Estimated by a model fitted to DFT

1. HfZrO4 [Pc], B_Zr substitutional defect and one Zn atom in place of a host Zr atom on neighbouring sites, an ordered alloy: ML-estimated HSE06 (remark: shallow levels aren't counted) -1/-3 thermodynamic level below the CBM 3.92 eV
2. wurtzite AlN, Ta in place of one Al atom beside substitutional Be on the Al sublattice: ML-predicted HSE06 pair binding energy at total charge -1 0.22 eV
3. cuprite Cu2O, Bi interstitial in charge state +1: ML-r2SCAN migration barrier 0.48 eV
4. zinc-blende GaSb, Hf_Ga-Nb_Ga pair: ML-predicted HSE06 neutral complex dissociation energy 0.1 eV